Surrogate-model predictions

zinc-blende GaP (F-43m), B on Ga's site next to Nb on Ga's site by surrogate HSE06 hybrid DFT (remark: shallow levels aren't counted) => (+1/+2) defect level above the top of the valence band 0.56 eV
tetragonal germanium oxide, V_O-La_Ge complex by surrogate HSE06 hybrid DFT (remark: shallow levels aren't counted) => (-1/+1) defect level above the top of the valence band 3.15 eV
cubic Y2O3 (Ia-3), Mn on Y's site next to Ti on Y's site by estimated HSE06 hybrid DFT (remark: shallow levels aren't counted) => (-1/0) defect level above the top of the valence band 3.98 eV
monoclinic ZrO2 (P21/c), Nb on Zr's site next to Si on O's site by surrogate HSE06 hybrid DFT (remark: shallow levels aren't counted) => (+3/+5) defect level above the top of the valence band 2.45 eV
zirconium orthosilicate (I4₁/amd), La_Zr-As_Zr complex by ML-HSE06 hybrid DFT (remark: shallow levels aren't counted) => (0/+1) defect level above the top of the valence band 0.4 eV
wurtzite zinc(II) oxide, Li_Zn-Be_Zn complex by surrogate HSE06 hybrid DFT (remark: shallow levels aren't counted) => (-1/0) defect level above the top of the valence band 0.62 eV
4H-carborundum, defect pair of interstitial Cl and a vanadium substitutional on Si by surrogate HSE06 hybrid DFT (remark: shallow levels aren't counted) => (-2/0) defect level above the top of the valence band 2.86 eV
indium gallium zinc oxide (P2/m), Sn_Ga-Na_In complex, an ordered alloy by ML-estimated HSE06 hybrid DFT (remark: shallow levels aren't counted) => (-1/0) defect level above the top of the valence band 0.62 eV
2H-molybdenum(IV) sulfide (P6₃/mmc), Oᵢ-Be_Mo complex by surrogate HSE06 hybrid DFT (remark: shallow levels aren't counted) => (-1/0) defect level above the top of the valence band 0.52 eV
monoclinic HfO2 (P21/c), Nb on Hf's site next to Zr on Hf's site by ML-estimated HSE06 hybrid DFT (remark: shallow levels aren't counted) => (0/+1) defect level above the top of the valence band 3.75 eV
wurtzite GaN (P63mc), As on Ga's site next to interstitial Co by ML-predicted HSE06 hybrid DFT (remark: shallow levels aren't counted) => (+1/+3) defect level above the top of the valence band 1.66 eV
zinc-blende gallium(III) antimonide (F-43m), Beᵢ-F_Sb complex by ML-HSE06 hybrid DFT (remark: shallow levels aren't counted) => (-2/-1) defect level above the top of the valence band 0.74 eV